Estimated by a model fitted to DFT

ML-estimated r²SCAN+rVV10 predicts that the rhombohedral CuAlO2 (01-12)/RbYS2 (0001) interface has a work of separation (WoS) of 0.26 J/m2.
ML-estimated r²SCAN+rVV10 predicts that the α-W (111)/Ta4AlC3 (0001) interface has a work of separation (WoS) of 4.68 J/m2.
ML-estimated r²SCAN+rVV10 gives the BaPd (010)/CdZnTe2 (100) [zincblende (110)] interface (remark: this method failed a lab check: work of separation) a work of separation (WoS) of 0.86 J/m2.
ML-estimated r²SCAN+rVV10 gives the NiCl2 (0001)/BaF2 (111) interface a work of separation (WoS) of 0.25 J/m2.
ML-estimated r²SCAN+rVV10 predicts that the Zr (10-10)/Os (0001) interface has a work of separation (WoS) of 5.05 J/m2.
ML-estimated r²SCAN+rVV10 gives the RuGe (110)/AlF3 (10-14) interface a work of separation (WoS) of 0.37 J/m2.
ML-estimated r²SCAN+rVV10 predicts that the AcOBr (001)/ZnSb2O6 (100) interface has a work of separation (WoS) of 0.42 J/m2.
ML-estimated r²SCAN+rVV10 predicts that the Au (110)/Co2MnSi (111) interface has a work of separation (WoS) of 3.24 J/m2.
ML-estimated r²SCAN+rVV10 predicts that I4/mcm Mo5Si3(110) on R32 Ni3Se2(01-12) has a work of separation (WoS) of 2.94 J/m2.
ML-estimated r²SCAN+rVV10 predicts that the LaTe (100)/cubic SrZrO3 (100) interface (remark: this method failed a lab check: work of separation) has a work of separation (WoS) of 0.95 J/m2.
ML-estimated r²SCAN+rVV10 predicts that the Ta2Se3 (10-1)/Nb4O5 (100) interface has a work of separation (WoS) of 1.58 J/m2.
ML-estimated r²SCAN+rVV10 predicts that Im-3m Na(110) on Pm-3m YAg(110) has a work of separation (WoS) of 0.92 J/m2.
ML-estimated r²SCAN+rVV10 gives the Ta2C (0001)/NiSb2 (010) interface a work of separation (WoS) of 2.77 J/m2.
ML-estimated r²SCAN+rVV10 predicts that Fm-3m Ar(111) on P42/nmc HfO2(001) has a work of separation (WoS) of 0.2 J/m2.
ML-estimated r²SCAN+rVV10 predicts that the Ni3Sn4 (001)/K3As (10-10) interface (remark: this method failed a lab check: work of separation) has a work of separation (WoS) of 0.64 J/m2.
ML-estimated r²SCAN+rVV10 gives the TlBiS2 (10-14)/TiO2 (101) [P42/mnm] interface a work of separation (WoS) of 0.78 J/m2.
ML-estimated r²SCAN+rVV10 predicts that the ZrGe2 (001)/In (110) interface has a work of separation (WoS) of 1.3 J/m2.
ML-estimated r²SCAN+rVV10 predicts that the CuAu (101)/tetragonal GeO2 (100) interface (remark: this method failed a lab check: work of separation) has a work of separation (WoS) of 1 J/m2.
ML-estimated r²SCAN+rVV10 gives the cubic ZrO2 (110)/In4Sn3O12 (001) interface a work of separation (WoS) of 1.78 J/m2.
ML-estimated r²SCAN+rVV10 gives the ε-GaSe (0001)/Ca3VN3 (001) interface a work of separation (WoS) of 0.63 J/m2.
ML-estimated r²SCAN+rVV10 predicts that the Ni (100)/YH2 (111) interface has a work of separation (WoS) of 2.73 J/m2.
ML-estimated r²SCAN+rVV10 predicts that the Ba2Nb5O9 (001)/HoS (100) interface has a work of separation (WoS) of 1.55 J/m2.
ML-estimated r²SCAN+rVV10 gives the Co2Al9 (001)/cubic NbN (100) interface a work of separation (WoS) of 2.17 J/m2.
ML-estimated r²SCAN+rVV10 predicts that the TaSi2 (0001)/SmSI (0001) interface (remark: this method failed a lab check: work of separation) has a work of separation (WoS) of 0.77 J/m2.
ML-estimated r²SCAN+rVV10 predicts that the LaSb (100)/AuZn (110) interface has a work of separation (WoS) of 1.35 J/m2.
ML-estimated r²SCAN+rVV10 gives P63/mmc Hf3Al3C5(0001) on P6/mmm AlB2(10-12) a work of separation (WoS) of 2.32 J/m2.
ML-estimated r²SCAN+rVV10 gives the Cs2S3 (110)/CdF2 (111) interface a work of separation (WoS) of 0.45 J/m2.
ML-estimated r²SCAN+rVV10 gives the BaZnF4 (110)/LaTaO4 (001) interface a work of separation (WoS) of 1.79 J/m2.
ML-estimated r²SCAN+rVV10 predicts that Fm-3m Ir(111) on Pm-3m NdHg(110) has a work of separation (WoS) of 3.53 J/m2.
ML-estimated r²SCAN+rVV10 predicts that the FeAl3Si2 (001)/ThGe (100) interface has a work of separation (WoS) of 2.64 J/m2.
ML-estimated r²SCAN+rVV10 gives the rhombohedral CuAlO2 (01-12)/CrN (100) interface a work of separation (WoS) of 2.69 J/m2.
ML-estimated r²SCAN+rVV10 gives the NiAl (111)/RbDyS2 (0001) interface (remark: this method failed a lab check: work of separation) a work of separation (WoS) of 0.4 J/m2.